Surrogate-model predictions

monoclinic ZrO2 [P21/c], Ba on Zr's site next to Mg on Zr's site / ML-estimated HSE06 (remark: shallow levels aren't counted) / transition level ε(2−/4−) measured from the VBM: 2.48 eV
baddeleyite-type hafnia, Sc-on-Hf substitution next to a Si-on-Hf substitution / ML-predicted HSE06 (remark: shallow levels aren't counted) / transition level ε(0/1−) measured down from the CBM: 4.71 eV
3C-silicon carbide [F4̄3m, no. 216], migration of the Cd_Si–V_Si pair, net charge 0 / surrogate HSE06 / migration barrier: 5.03 eV
monoclinic HZO (HfZrO₄) [Pc, no. 7], P-on-O substitution next to an O self-interstitial, chemically ordered alloy / ML-HSE06 / E_b for P_O⁵⁺ + Oᵢ⁰ → (P_O–Oᵢ)⁵⁺ (positive if bound): 3.58 eV
corundum (aluminum oxide), F-on-O substitution next to an O self-interstitial / ML-predicted HSE06 / E_b for Fermi level at the conduction band minimum (positive if bound): 1.06 eV